Surrogate-model predictions

## film of Zr(10$\bar{1}$0) on AlInN$_{2}$(110) [wurtzite (10-10)]
ML-estimated r²SCAN+rVV10 results
remark: this method failed a lab check: work of separation
work of separation: 3.8 J/m²

## film of PdCu$_{3}$(100) on Ru(0001)
ML-estimated r²SCAN+rVV10 results
work of separation: 3.96 J/m²

## film of BaAg$_{5}$(0001) on K$_{2}$Te(111)
ML-estimated r²SCAN+rVV10 results
remark: this method failed a lab check: work of separation
work of separation: 0.56 J/m²

## film of Ir(111) on GaF$_{3}$(01$\bar{1}$2)
ML-estimated r²SCAN+rVV10 results
remark: this method failed a lab check: work of separation
work of separation: 0.68 J/m²

## film of PdSi(101) on BaSe(100)
ML-estimated r²SCAN+rVV10 results
remark: this method failed a lab check: work of separation
work of separation: 0.81 J/m²

## film of CaCrO$_{4}$(100) on RbLaO$_{2}$(0001)
ML-estimated r²SCAN+rVV10 results
work of separation: 0.5 J/m²

## film of WSe$_{2}$(0001) on CaHBr(001)
ML-estimated r²SCAN+rVV10 results
work of separation: 0.23 J/m²

## film of Ti(10$\bar{1}$0) on SrIn$_{2}$P$_{2}$(0001)
ML-estimated r²SCAN+rVV10 results
remark: this method failed a lab check: work of separation
work of separation: 2.9 J/m²